| crystal | symmetry | case | theory | IP [eV] |
|---|---|---|---|---|
| monoclinic Sr₂LaCuS₃O₂ | C2/c | (110) surface, from the bulk band edges | ML-HSE06 | 5.13 |